ML estimates for real and hypothetical materials (not calculations):

According to ML-DFT-r2SCAN, orthorhombic LiTa6O15 [Pmc21] has a formation enthalpy of -3.00 eV per atom.
At the ML-r2SCAN+rVV10 level, triclinic Li2PbOsCl8 [P-1] shows a formation enthalpy of -1.30 eV per atom.